# Machine-learning estimates for possibly hypothetical materials (not calculations)

1. BaAl2S4 (space group Cccm), (010) surface: an ML model of the study of adsorption in HSE06 (starting from r²SCAN's structures) hybrid-DFT (HSE06) adsorption energy for *H 1.97 eV
2. Zn₁₀Fe₃Ir₁₄(201) (space group Cmce, #64): ML-RPBE RPBE-calculated nitrogen adsorption energy ΔE_N* -0.48 eV
3. InPt₆Bi(001) (space group P4/mmm, #123): ML-RPBE RPBE-calculated sulfur adsorption energy ΔE_S* -1.55 eV
4. Zr₆Mo₂W₃N₈(102) (space group P2₁, #4): ML-DFT-r2SCAN OOH adsorption energy (r2SCAN) 1.43 eV
5. Ag₄Bi₂O₅(12-1) (space group P-1, #2): an ML model of the study of adsorption in HSE06+D4 (starting from r²SCAN's structures) HSE06-D4 adsorption energy of CO -0.70 eV
6. Pd2GeS3 (space group Cc), (010) surface: ML-RPBE RPBE-calculated hydrogen adsorption energy ΔE_H* -0.09 eV
7. Nb₃MoC₄(100) (space group Pm-3m, #221): an ML model of the study of adsorption in HSE06 (starting from r²SCAN+rVV10's structures) energy of adsorption of CO from the Heyd–Scuseria–Ernzerhof (HSE06) functional -0.97 eV
8. PdCu₃(111) (space group Pm-3m, #221): ML-DFT-r2SCAN fluorine adsorption energy calculated with the r²SCAN functional -0.33 eV